Estimated by a model fitted to DFT

| Crystal | Method | Remark | Interfacial work of separation [J/m^2] |
|---|---|---|---|
| monoclinic Hf2Te (001)/orthorhombic dinickel silicide (001) interface | ML-r2SCAN+rVV10 | - | 2.2 |
| tetragonal zirconium silicon selenide (001)/tetragonal strontium hydride chloride (001) interface | ML-r2SCAN+rVV10 | this method failed a lab check: work of separation | 0.2 |
| cubic gold (111)/cubic potassium chloride (100) interface | ML-r2SCAN+rVV10 | this method failed a lab check: work of separation | 0.4 |
| cubic LuMg (110)/cubic LaMg3 (111) interface | ML-r2SCAN+rVV10 | - | 1.8 |
| Pm-3m HoHg(111) on P63/mmc MoTe2(0001) | ML-r2SCAN+rVV10 | this method failed a lab check: work of separation | 1.3 |
| titanium disilicide (001) [Cmcm]/hexagonal ytterbium disilicide (11-21) interface | ML-r2SCAN+rVV10 | - | 2.1 |
| tetragonal Ta5Ge3 (101)/hexagonal zinc oxide (11-20) interface | ML-r2SCAN+rVV10 | this method failed a lab check: work of separation | 2.5 |
| Fm-3m InTe(111) on R-3m NaRhO2(10-14) | ML-r2SCAN+rVV10 | this method failed a lab check: work of separation | 0.9 |